# Estimates from a network trained on simulations for known or invented materials (not calculations)

tetragonal lead tin selenide (Pb3SnSe4) [No. 123] / ML-r2SCAN+rVV10 and r2SCAN / electron polaron effective mass: 0.154 m_0
orthorhombic Y-Zn-Ag-In compound Y3ZnAg3In2 [No. 38] / ML-DFT-r2SCAN / reflectivity at 550 nm: 53.6 %